formula; space group; case; functional; remark; result
Al24AsGa7N32; Cm; -; ML-r2SCANh; -; estimated E_g^SOC 2.89 eV
Rh5SbVZr; P4122; -; ML-r2SCAN+U; -; maximum local moment m_max 1.25 Bohr magnetons
AgAsLi2S4; I-42m; missing Ag atom (VAg), in the growth environment that most promotes this defect; ML-r2SCAN with HSE06 band edges; further charges may be stable; E_f(q = -1, E_F = E_VBM) 1.67 eV
BaGe4O9; P321; -; ML-GW (G0W0 from r2SCAN); -; estimated smallest direct band-gap energy E_g,dir 6.17 eV